Rough figures, taken from calculations and perturbed at random.

For interstitial chlorine at the interface of Si₀.₅Ge₀.₅ grown on (001)-oriented germanium (0.78×10¹⁴ atoms/cm²) (remark: the alloy is an ordered stand-in), we find the approximate r²SCAN segregation energy from bulk Si₀.₅Ge₀.₅ to be 0.05 eV.
The 3D migration barrier obtained with approximate HSE06 for interstitial boron (Bᵢ) diffusion in fluorite-type CaF₂ (singly negative, unpaired electrons: 2) is 1.1 eV.
Density functional theory with approximate HSE06 puts the (0/−) CTL above the VBM for a tungsten–vacancy defect pair (W_{Mo}–v_{Mo}) in 2H-MoS₂ at 0.21 eV.
We consider vacancy-mediated sulfur diffusion on the arsenic sublattice in GaAs (doubly negative), for which the approximate HSE06 3D migration barrier is 2.7 eV.
Within the approximate r²SCAN approximation, the complex binding energy for v_{N}⁺ + Hᵢ⁺ → (v_{N}–Hᵢ)²⁺ (energy released on pairing) for a vacancy–hydrogen defect pair (v_{N}–Hᵢ) in c-BN (remark: the atom fills the vacancy; v_N–H_i can rearrange into a lower defect; v_N can rearrange into a lower defect) takes the value about 3.12 eV.
What does approximate HSE06 give for the segregation energy from bulk GaP of interstitial sodium at the interface of GaP grown on (001)-oriented silicon (1.69×10¹⁴ atoms/cm²)? about -0.2 eV.
Note on P63/mmc Ti2AlC(0001) on I4/mmm Ba2HfS4(001) (remark: this method failed a lab check: a barrier's change between two metals on one substrate): Φ_Bp with approximate r²SCAN+rVV10 with HSE06 band edges is about 3.12 eV.
The approximate r²SCAN (VASP, relaxed, k points: 4) segregation energy E_seg from the bulk for a-Ti₀.₅₀(Si,Ge)0.50/Si₀.₅Ge₀.₅ (contact sample 2, dopant: P on Ge, plane 2, site 1, NN: 2 Ge, 2 Si) is -0.47 eV.
According to approximate PBE0, the metastable (0/−) CTL above the VBM for Be on Ga's site next to a vacancy of Ga in β-Ga2O3 (C2/m) (remark: Be_Ga–v_Ga(0) can rearrange into a lower defect; Be_Ga–v_Ga can rearrange into a lower defect) equals about 2.70 eV.
Estimated metastable (+/0) CTL below the CBM for O on As's site next to Si on Ga's site in zinc-blende GaAs (F-43m) (approximate HSE06): about 0.79 eV.
The Φ_Bp for the CaSi/Si(111) contact (remark: this method failed its lab check), according to approximate r²SCAN with HSE06 band edges, is about 0.06 eV.
Within the approximate HSE06 approximation, the complex binding energy for P_{Si}⁺ + Hᵢ⁺ → (P_{Si}–Hᵢ)²⁺ (energy released on pairing) for a phosphorus–hydrogen defect pair (P_{Si}–Hᵢ) in ZrSiO₄ (I4₁/amd) takes the value -0.2 eV.
Density functional theory with approximate r²SCAN puts the E_seg,min for the Tl impurity in Cu at T = 650 K at -1.2 eV.
